Estimates for ideal, clean interfaces

Within ML-r²SCAN+rVV10, hexagonal magnesium diboride (10-11) on an orthorhombic platinum digermanide (010) substrate is found to have a work of separation of 1.91 J/m².
monoclinic arsenic trisulfide (010) on a trigonal SrMg$_2$Sb$_2$ (0001) substrate was studied in ML-r²SCAN+rVV10, where its work of separation equals 0.54 J/m².
tetragonal tin (110) on an orthorhombic dicalcium stannide (001) substrate was studied in ML-r²SCAN+rVV10 (remark: this method failed a lab check: work of separation), where its work of separation equals 1.38 J/m².
orthorhombic Pd$_3$B (001) on a bcc lithium (110) substrate was studied in ML-r²SCAN+rVV10, where its work of separation equals 2.43 J/m².
Within ML-r²SCAN+rVV10, Pnma SrNbO3(100) on P6/mmm ScB2(0001) is found to have a work of separation of 3.65 J/m².
Within ML-r²SCAN+rVV10, cubic LaPt$_2$ (111) on a cubic LaRu$_2$ (111) substrate is found to have a work of separation of 3.24 J/m².
Within ML-r²SCAN+rVV10, monoclinic Sr$_2$Ru$_3$O$_{10}$ (100) on an orthorhombic indium vanadate (010) substrate (remark: this method failed a lab check: work of separation) is found to have a work of separation of 0.88 J/m².
cubic niobium-tin (110) on a C15 YRh$_2$ (110) substrate was studied in ML-r²SCAN+rVV10, where its work of separation equals 5.76 J/m².
Within ML-r²SCAN+rVV10, trirutile magnesium antimonate (001) on a trigonal silica (01-11) substrate is found to have a work of separation of 1.91 J/m².
face-centered cubic nickel (100) on a cubic germanium (110) substrate was studied in ML-r²SCAN+rVV10 (remark: this method failed a lab check: work of separation), where its work of separation equals 3.55 J/m².
Within ML-r²SCAN+rVV10, tetragonal praseodymium oxyiodide (001) on a tetragonal InGaAs$_2$ (100) [zincblende (110)] substrate is found to have a work of separation of 0.24 J/m².
the interface between titanium aluminide (101) and PdCoO$_2$ (01−11) was studied in ML-r²SCAN+rVV10 (remark: this method has passed no lab check, and failed one on pairs that react), where its work of separation equals 4.59 J/m².
tetragonal copper dialuminide (211) on an orthorhombic calcium orthostannate (010) substrate was studied in ML-r²SCAN+rVV10 (remark: this method failed a lab check: work of separation), where its work of separation equals 2.2 J/m².
Within ML-r²SCAN+rVV10, hexagonal magnesium (0001) on a rhombohedral Ba$_2$NF (10-14) substrate (remark: this method failed a lab check: work of separation) is found to have a work of separation of 0.75 J/m².
Within ML-r²SCAN+rVV10, L12 ScRh$_3$ (111) on a tetragonal pentamolybdenum trisilicide (110) substrate is found to have a work of separation of 4.66 J/m².
Within ML-r²SCAN+rVV10, antifluorite potassium sulfide (111) on a cubic cadmium telluride (111)A substrate is found to have a work of separation of 0.51 J/m².